# Learned estimates of DFT results

With ML-DFT (r2SCAN), we obtain for Li₂ZnH₄ (P2₁/c) a specific isochoric heat capacity c_v at T = 298 K of 1.09 kJ/(kg K).